Values estimated by a neural network (not calculations)

Calculations on the (001) surface of BiBS3O12 (P-1) (from the bulk band edges) with ML-r²SCAN yield an ionization potential (IP) of 9.26 eV.
Calculations on the (101) surface of Na4VO4(OH) (Pnma) (from the bulk band edges) with ML-HSE yield an ionization potential (IP) of 6.31 eV.
With ML-HSE, we obtain for a NiGeO<sub>3</sub>(01-12) slab (R-3, no. 148) (from the bulk band edges) an ionization potential (IP) of 7.64 eV.
With ML-r²SCAN, we obtain for a BCo(CN)<sub>6</sub>(11-20) slab (P6<sub>3</sub>/mmc, no. 194) (from the bulk band edges) an ionization potential (IP) of 8.15 eV.
With ML-r²SCAN, we obtain for the (010) surface of NaCrSnO4 (Pmc21) (from the bulk band edges) an ionization potential (IP) of 5.74 eV.
With ML-HSE, we obtain for a barium oxide chloride(10-10) slab (P6<sub>3</sub>mc, no. 186) (from the bulk band edges) an ionization potential (IP) of 6.86 eV.
Calculations on a scandium orthovanadate(100) slab (I4<sub>1</sub>/amd, no. 141) (from the bulk band edges) with ML-r²SCAN yield an ionization potential (IP) of 8.25 eV.
With ML-r²SCAN, we obtain for a Cs<sub>6</sub>GaBi<sub>3</sub>(10-2) slab (P2<sub>1</sub>/m, no. 11) (from the bulk band edges) an ionization potential (IP) of 1.98 eV.
Calculations on the (100) surface of AgAlTi2O6 (Pnma) (from the bulk band edges) with ML-HSE yield an ionization potential (IP) of 6.63 eV.
With ML-HSE, we obtain for a CaMnGe(100) slab (P4/nmm, no. 129) (from the bulk band edges) an ionization potential (IP) of 3.52 eV.
Calculations on a Rb<sub>6</sub>GaSb<sub>3</sub>(001) slab (P2<sub>1</sub>/m, no. 11) (from the bulk band edges) with ML-HSE yield an ionization potential (IP) of 2.20 eV.
Calculations on the (211) surface of K2Ba2(O2)3 (I213) (from the bulk band edges) with ML-r²SCAN yield an ionization potential (IP) of 3.16 eV.
With ML-r²SCAN, we obtain for a (110)-oriented surface of Ag<sub>3</sub>(AsO<sub>3</sub>)<sub>2</sub>(As<sub>3</sub>) (Cmc2<sub>1</sub>, no. 36) (from the bulk band edges) an ionization potential (IP) of 5.53 eV.
Calculations on the (001) surface of Cs2CuP (Cmcm) (from the bulk band edges) with ML-r²SCAN yield an ionization potential (IP) of 1.72 eV.
Calculations on a TaMo<sub>2</sub>O<sub>6</sub>(100) slab (P-42<sub>1</sub>m, no. 113) (from the bulk band edges) with ML-HSE yield an ionization potential (IP) of 6.26 eV.
With ML-HSE, we obtain for a Sr<sub>2</sub>(BO<sub>3</sub>)Br(100) slab (Pc, no. 7) (from the bulk band edges) an ionization potential (IP) of 6.33 eV.
Calculations on a thallium thiogallate(321) slab (I4/mcm, no. 140) (from the bulk band edges) with ML-HSE yield an ionization potential (IP) of 5.41 eV.
With ML-HSE, we obtain for a stannic fluoride(20-1) slab (C2/m, no. 12) (from the bulk band edges) an ionization potential (IP) of 12.05 eV.
With ML-r2SCAN+rVV10, we obtain for a Ba<sub>2</sub>Zr<sub>7</sub>O<sub>16</sub>(10-14) slab (R-3, no. 148) (from the bulk band edges) an ionization potential (IP) of 6.30 eV.
Calculations on a VCSO<sub>3</sub>F<sub>3</sub>(110) slab (Cmmm, no. 65) (from the bulk band edges) with ML-r2SCAN+rVV10 yield an ionization potential (IP) of 6.71 eV.
With ML-r2SCAN+rVV10, we obtain for the (010) surface of SiBi2Te4S4 (Pmn21) (from the bulk band edges) an ionization potential (IP) of 5.43 eV.
With ML-HSE, we obtain for the (0001) surface of SnS2 (R-3m) (from the bulk band edges) an ionization potential (IP) of 7.31 eV.
With ML-r²SCAN, we obtain for a CaMn<sub>2</sub>N<sub>2</sub>(11-21) slab (P-3m1, no. 164) (from the bulk band edges) an ionization potential (IP) of 3.04 eV.
Calculations on a Sc<sub>4</sub>Ge<sub>4</sub>NO<sub>2</sub>F<sub>27</sub>(001) slab (P1, no. 1) (from the bulk band edges) with ML-r2SCAN+rVV10 yield an ionization potential (IP) of 9.64 eV.
With ML-HSE, we obtain for a rubidium hexafluorozirconate(110) slab (Fm-3m, no. 225) (from the bulk band edges) an ionization potential (IP) of 10.41 eV.
Calculations on the (110) surface of In3Ga5O12 (Ia-3d) (from the bulk band edges) with ML-r²SCAN yield an ionization potential (IP) of 7.64 eV.
With ML-r2SCAN+rVV10, we obtain for a KAlBr<sub>2</sub>Cl<sub>2</sub>(210) slab (Pnma, no. 62) (from the bulk band edges) an ionization potential (IP) of 7.64 eV.
Calculations on a RuSiO<sub>6</sub>(101) slab (C2, no. 5) (from the bulk band edges) with ML-r²SCAN yield an ionization potential (IP) of 8.33 eV.
Calculations on the (10-10) surface of SrCa2Te3 (P-3m1) (from the bulk band edges) with ML-r2SCAN+rVV10 yield an ionization potential (IP) of 3.98 eV.
With ML-HSE, we obtain for a Mg<sub>4</sub>As<sub>2</sub>O(001) slab (I4/mmm, no. 139) (from the bulk band edges) an ionization potential (IP) of 4.53 eV.
With ML-HSE, we obtain for an ordered Sr<sub>1.5</sub>Ca<sub>0.5</sub>RuH<sub>6</sub>(114) slab (P-4m2, no. 115) (from the bulk band edges) an ionization potential (IP) of 5.11 eV.
Calculations on a LaSiTe<sub>3</sub>(010) slab (P2<sub>1</sub>/c, no. 14) (from the bulk band edges) with ML-HSE yield an ionization potential (IP) of 5.52 eV.